Machine-learning estimates, not calculations

We ran ML-predicted HSE on Be in an interstitial position neighboring vanadium in an interstitial position in hexagonal boron nitride (remark: shallow levels aren't counted) and found that its transition level above valence band (+1/0) is 4.48 eV.

We ran surrogate HSE on Ag on the Zn site neighboring N in an interstitial position in zinc blende ZnS [F-43m] (remark: shallow levels aren't counted) and found that its transition level above valence band (+1/0) is 0.6 eV.

We ran ML-predicted HSE on Sn on Hf's site next to interstitial Hf in monoclinic HfO2 [P21/c] (remark: shallow levels aren't counted) and found that its transition level above valence band (-2/-3) is 5.66 eV.

When Lu on the Al site neighboring Sr on the Al site in theta-aluminium oxide [C2/m] is calculated with ML-HSE (remark: shallow levels aren't counted), the transition level above valence band (+1/0) is 0.74 eV.

When B on the Be site neighboring Sb on the Be site in wurtzite beryllium monoxide is calculated with ML-predicted HSE (remark: shallow levels aren't counted), the transition level above valence band (-2/-4) is 8.69 eV.

We ran ML-estimated HSE on a substitutional C impurity neighboring a substitutional Sb impurity in germanium (remark: shallow levels aren't counted) and found that its transition level above valence band (+1/0) is 0.64 eV.

We ran ML-estimated HSE on Be on the In site neighboring N on the O site in cubic indium sesquioxide (remark: shallow levels aren't counted) and found that its transition level above valence band (+3/+2) is 1.22 eV.

We ran estimated HSE on Sn on the Ti site neighboring N in an interstitial position in tetragonal strontium titanium oxide (remark: shallow levels aren't counted) and found that its transition level above valence band (+2/+1) is 1.47 eV.

We ran ML-estimated HSE on Mn on the La site neighboring N on the O site in A-lanthanum(III) oxide (remark: shallow levels aren't counted) and found that its transition level above valence band (+5/+4) is 1.25 eV.

When a substitutional Te impurity neighboring Co in an interstitial position in elemental silicon is calculated with surrogate HSE (remark: shallow levels aren't counted), the transition level above valence band (+3/+2) is 0.13 eV.

We ran estimated HSE on an Al-site vacancy neighboring Cl in an interstitial position in aluminium nitride (remark: shallow levels aren't counted) and found that its transition level above valence band (0/-1) is 2.05 eV.

When Sc on Ge's site next to Sn on Ge's site in α-quartz GeO2 [P3121] is calculated with ML-estimated HSE (remark: shallow levels aren't counted), the transition level above valence band (0/-1) is 1.8 eV.

When Ba on the C site neighboring Cl on the C site in 4H-carborundum [P63mc] is calculated with ML-estimated HSE (remark: shallow levels aren't counted), the transition level above valence band (0/-1) is 2.8 eV.

When a Mg-on-O antisite defect neighboring Cl in an interstitial position in magnesium monoxide is calculated with surrogate HSE (remark: shallow levels aren't counted), the transition level above valence band (-2/-3) is 5.62 eV.

We ran ML-HSE on Zn on Si's site next to Zn on Si's site in α-quartz SiO2 [P3221] (remark: shallow levels aren't counted) and found that its transition level above valence band (+1/0) is 0.34 eV.

When P on the Zn site neighboring Sn on the Zn site in zinc monoselenide is calculated with ML-predicted HSE (remark: shallow levels aren't counted), the transition level above valence band (+3/+1) is 1.04 eV.